Surrogate-model predictions

## TbPO4(110) [I4_1/amd] covered by Nb3B2(100) [P4/mbm]
estimated r2SCAN+rVV10 results
remark: this method failed a lab check: work of separation
work of separation W_sep: 1.56 J/m2

## TiO2(110) [P4_2/mnm] covered by Bi2OS2(001) [P4/nmm]
estimated r2SCAN+rVV10 results
work of separation W_sep: 0.47 J/m2

## GeSe(001) [Pnma] covered by MgF2(100) [P4_2/mnm]
estimated r2SCAN+rVV10 results
work of separation W_sep: 0.17 J/m2

## Ru-terminated RuSi(111) with a Ti(0001) overlayer
estimated r2SCAN+rVV10 results
remark: this method has passed no lab check, and failed one on pairs that react
work of separation W_sep: 5.08 J/m2

## V3Ge(110) [Pm-3n] covered by Mo5Si3(110) [I4/mcm]
estimated r2SCAN+rVV10 results
work of separation W_sep: 5.69 J/m2

## Ca3WO6(001) [P2_1/c] covered by NbRu(101) [P4/mmm]
estimated r2SCAN+rVV10 results
remark: this method failed a lab check: work of separation
work of separation W_sep: 2.09 J/m2

## BaHCl(101) [P4/nmm] covered by Zr5Te4(110) [I4/m]
estimated r2SCAN+rVV10 results
remark: this method failed a lab check: work of separation
work of separation W_sep: 0.55 J/m2

## ZrSi2(021) [Cmcm] covered by TiRu(111) [Pm-3m]
estimated r2SCAN+rVV10 results
work of separation W_sep: 4.6 J/m2

## Fm-3m DyH2(111) on Pm-3m VTc(111)
estimated r2SCAN+rVV10 results
work of separation W_sep: 2.72 J/m2

## MgGeP2(101) [I-42d] covered by Au(100) [Fm-3m]
estimated r2SCAN+rVV10 results
remark: this method failed a lab check: work of separation
work of separation W_sep: 1.74 J/m2

## Y2BiO2(001) [I4/mmm] covered by Ca(100) [Fm-3m]
estimated r2SCAN+rVV10 results
work of separation W_sep: 2.54 J/m2

## P63/mmc AgCoO2(0001) on Fd-3m C(110)
estimated r2SCAN+rVV10 results
work of separation W_sep: 2.4 J/m2